Rough figures, taken from calculations and perturbed at random

Task: estimate the approximate r2SCAN result for interstitial La diffusion in SiC in F-43m (3C, charge +3).
Answer: energy barrier for diffusion (excluding formation) (in all three dimensions) 3.08 eV

Q: What does approximate r2SCAN meta-GGA give for interstitial vanadium diffusion in monoclinic Ga<sub>2</sub>O<sub>3</sub> in C2/m (β-phase, q = +3, unpaired electrons: 2) (remark: In r2SCAN a form with the displaced host atom further from the guest, or the host further rearranged, lies up to 0.2 eV below the lowest compact form)?
A: The migration barrier along [0 0 1] is 0.43 eV.

Q: What does approximate r2SCAN give for interstitial Co diffusion in HfZrO4 in Pc (ordered ferroelectric, charge 0, unpaired electrons: 1)?
A: The hopping barrier for long-range diffusion (along [1 0 0]) is 1.71 eV.

Task: estimate the approximate r2SCAN result for As migration by the interstitial mechanism in CaF2 in Fm-3m (fluorite-type, charge +3) (remark: 3 of the search's elastic bands or relaxations gave no result, which could hide a lower path; r2SCAN's barrier changed by -0.37 eV from the smaller supercell to the larger, so it may not be converged in the cell's size; The lowest form's or the saddle's largest moves, in the smaller cell and then in HSE06, add up to over 0.8 Å, so HSE06's value is less sure).
Answer: energy barrier for diffusion (excluding formation) (in all three dimensions) 2.26 eV

Q: What does approximate r2SCAN give for the +1 state of interstitial Na atoms in GeO2 in P42/mnm (rutile)?
A: The kinetic barrier to long-range diffusion (along [0 0 1]) is 0.15 eV.

Q: What does approximate r2SCAN give for interstitially diffusing Ta in the +2 charge state in Al2O3 (θ-phase, unpaired electrons: 1)?
A: The migration barrier (along [0 0 1]) is 1.36 eV.